Crystal & Method & Remark & ε$_s$ \\
\hline
non-crystalline 55.6SiO₂-37.4SnO₂-7In₂O₃ (mol%) & ML-DFT (r2SCAN) & a learned potential made the glass & 8.1 \\
a-Al$_{0.59}$Y$_{0.24}$Hf$_{0.17}$O$_{1.585}$ & ML-DFT (r2SCAN) & a learned potential made the glass & 12.9 \\
a-Ge$_{20}$P$_{15}$Si$_9$Te$_{56}$ & ML-DFT (r2SCAN) & a learned potential made the glass & 21.6 \\
non-crystalline 54TiO₂-40.2HfO₂-5.8Al₂O₃ (mol%) & ML-DFT (r2SCAN) & a learned potential made the glass & 22.2 \\
a-Ga$_{35}$Ge$_{29}$Se$_{36}$ & ML-DFT (r2SCAN) & a learned potential made the glass & 16.2 \\
amorphous Si18Se34Te48 & ML-DFT (r2SCAN) & a learned potential made the glass & 13.7 \\
a-Hf$_{0.66}$Zr$_{0.14}$Ti$_{0.11}$Al$_{0.09}$O$_{1.955}$ & ML-DFT (r2SCAN) & a learned potential made the glass & 19.8 \\
amorphous Al50Si39Ta11 oxynitride with 16% N & ML-DFT (r2SCAN) & a learned potential made the glass & 7.9 \\
a-Si$_{0.53}$Al$_{0.47}$O$_x$N$_y$ (N/(N+O) = 0.63) & ML-DFT (r2SCAN) & a learned potential made the glass & 8.7 \\
a-Ge$_{26}$Se$_{38}$Te$_{36}$ & ML-DFT (r2SCAN) & a learned potential made the glass & 14.4 \\
a-B$_{0.53}$Si$_{0.41}$Zr$_{0.06}$O$_{1.735}$ & ML-DFT (r2SCAN) & a learned potential made the glass & 4.08 \\
a-In$_{0.98}$Ga$_{0.02}$O$_{1.5}$ & ML-DFT (r2SCAN) & a learned potential made the glass & 15.9 \\